{"formula": "Mg4GaSn5", "sg": "P4/mmm", "xc": "ML-r2SCAN", "C66 [GPa]": 10.2}
{"formula": "Eu2Mg", "sg": "Pnma", "xc": "ML-r2SCAN", "C66 [GPa]": 15.1}
{"formula": "Ti3CoAl", "sg": "C2/m", "xc": "ML-r2SCAN", "C66 [GPa]": 72.3}
{"formula": "Hf5Zn2Sb", "sg": "I4/mcm", "xc": "ML-r2SCAN", "C66 [GPa]": 59.4}
{"formula": "SrNb2O2F8", "sg": "P-1", "xc": "ML-r2SCAN+rVV10", "C66 [GPa]": 18.6}
{"formula": "BaSr3Gd4O12", "sg": "P1", "xc": "ML-r2SCAN", "C66 [GPa]": 51.2}
{"formula": "ZnGa", "sg": "Cmcm", "xc": "ML-r2SCAN", "C66 [GPa]": 18.8}
{"formula": "Nb3PdW", "sg": "I4mm", "xc": "ML-r2SCAN", "C66 [GPa]": 64.4}
{"formula": "Sr10Ca5Cr2Bi3As5", "sg": "P-1", "xc": "ML-r2SCAN+rVV10", "C66 [GPa]": 23.1}
{"formula": "Sc4RuGa3", "sg": "Pmm2", "xc": "ML-r2SCAN", "C66 [GPa]": 83.7}
{"formula": "VZnGaAl", "sg": "Pmmm", "xc": "ML-r2SCAN", "C66 [GPa]": 93.2}
{"formula": "CaNi3SnIrRh", "sg": "C2/m", "xc": "ML-r2SCAN", "C66 [GPa]": 59.2}